These calculated values have been blurred a little, so none is exact

According to approximate HSE06, Mg on Hf's site next to Ti on Hf's site in monoclinic HfO2 (remark: Mg_Hf–Ti_Hf(-4) may not be converged) has a binding energy (Fermi level at the conduction band's bottom) of -0.65 eV.